rubidium tetratitanate (P63/m), (10-10)-oriented surface, from the bulk band edges by ML-r2SCAN+U -> ionization potential 6.02 eV
FrMnFeF6 (Imma), (121)-oriented surface, from the bulk band edges by ML-r2SCAN+U+rVV10 -> ionization potential 5.56 eV